Values estimated by a neural network for possibly hypothetical materials (not first-principles results).

Formula	Space group	Functional	Remark	Result
I4/mcm Co2B(110) on I4/mmm Sr2TiO4(001)	-	ML-r2SCAN+rVV10 with HSE06 band edges	this method failed a lab check	n-type Schottky barrier height 0.35 eV
stack with Na oxide between amorphous SiO$_{2}$ and amorphous HfO$_{2}$ at a coverage of 10.9×10¹⁴ cations/cm²	-	ML-r2SCAN	a learned potential made the glass; this method failed a lab check; the HfO2 is largely crystalline	change in threshold voltage -1.634 V
MgGa$_{3}$	Pmmm	ML-r2SCAN	-	formation energy from the elements -0.01 eV per atom
W$_{2}$Ga (011) surface	Pnma	ML-RPBE	-	E$_{ads}$(N) from RPBE -1.30 eV